# Learned estimates of DFT results for possibly hypothetical materials (not calculations)

compound & symmetry & system & functional & remark & result \\
\hline
Na$_{0.5}$Ag$_{0.5}$SbO$_3$/KTaO$_3$ interface, (001) orientation, at the in-plane lattice constant of GdScO$_3$ & - & - & an ML model of a dielectric-dependent hybrid with spin–orbit coupling & this method failed a lab check & electron barrier from the first layer into the second 1.6 eV \\
SrHf$_{0.5}$Ti$_{0.5}$O$_3$/BaSnO$_3$ interface, (001) orientation, at the in-plane lattice constant of BaZr$_{0.5}$Sn$_{0.5}$O$_3$ & - & - & an ML model of a dielectric-dependent hybrid with spin–orbit coupling & this method failed a lab check & electron barrier from the first layer into the second -1.9 eV \\
Hf–Y–Si–O–N glass (29.1 at.% Hf, 8.8 at.% Y, 2 at.% Si, 30.1 at.% O and 30.1 at.% N) & - & - & ML-DFT (r2SCAN) & a learned potential made the glass & static dielectric constant 23 \\
Ag2CdZn3Ga2S8 & P1 & Al on Zn's site & ML-r²SCAN with HSE06 band edges & further charges may be stable & transition level above valence band (+1/0) 2.7 eV \\
Zn$_3$In$_2$N$_4$ & I$\bar{4}$ & - & ML-DFT (r2SCAN) & - & energy of formation -0.1 eV per atom \\
Mg$_3$Ni$_3$Pt$_2$ & Pmmm & (011)-oriented surface & ML-DFT (r2SCAN) & - & surface energy 1.6 J/m² \\
P-3m1 BaMg2As2(0001) on P63/m LaBr3(10-10) & - & - & ML-r²SCAN+rVV10 with HSE06 band edges & - & valence offset (film less substrate) 3.4 eV \\
Zr$_3$SiC$_2$ & P6$_3$/mmc & (0001)-oriented surface & ML-DFT (r2SCAN) & - & work function 4.7 eV \\
BeHgTe2 & P4_2/m & interstitial H & an ML model of the study of a defect (r²SCAN+rVV10, against HSE06's band edges) & further charges may be stable & defect's formation energy in mid-gap, under the growth that favours it 1.5 eV \\
Li5Si2B12 & Amm2 & (122) surface & ML-RPBE & - & adsorption energy of H by RPBE -0.9 eV \\
H-terminated diamond(100)–TiNi$_2$Ga interface & - & - & ML-r²SCAN with HSE06 band edges & this method failed a lab check & electron barrier 4.9 eV \\
CaTi$_2$O$_2$(PO$_4$)$_2$ & Fdd2 & (111)-oriented surface & ML-DFT (r2SCAN) & - & ionization potential 7.4 eV \\
Si(110)–IrSn$_2$ interface & - & - & ML-DFT (r2SCAN) & - & interface energy 0.6 J/m² \\
Hf$_2$ZrO$_6$ & C2/m & - & ML-DFT (r2SCAN) & - & mean electron mass 1.1 electron masses \\
Ho$_3$As$_2$S & Immm & - & ML-DFT (r2SCAN) & 4f levels left out & estimated band gap 0.0 eV \\
NaSbO$_3$/CaSnO$_3$ interface, (001) orientation, at the in-plane lattice constant of SrSnO$_3$ & - & - & an ML model of a dielectric-dependent hybrid with spin–orbit coupling & this method failed a lab check & electron barrier from the first layer into the second 1.7 eV \\